According to an ML model of a learned potential, amorphous (SiO$_{2}$)$_{0.677}$(SrO)$_{0.265}$(Sc$_{2}$O$_{3}$)$_{0.058}$ has a density of 3.01 g/cm³.